Formula; Functional; Remark; Energy of formation [eV per atom]
amorphous Ga38Sb19Ge7Te22S14; ML-r2SCAN+D3; a learned potential made the glass; -0.25
melt-quenched amorphous Ge7Si16Te77; ML-r2SCAN+D3; a learned potential made the glass; 0.06
melt-quenched amorphous Sb36Te50Se14; ML-r2SCAN+D3; a learned potential made the glass; -0.04
melt-quenched amorphous As40Sb10S50; ML-r2SCAN+D3; a learned potential made the glass; -0.06